Q: What does ML-hybrid DFT (HSE06) give for SrNb2O3(PO4)2 in R-3c, #167?
A: The birefringence δ is 0.070.

Q: What does ML-hybrid DFT (HSE06) give for Na2Ca2(CO3)3 in R3, #146?
A: The birefringence δ is 0.083.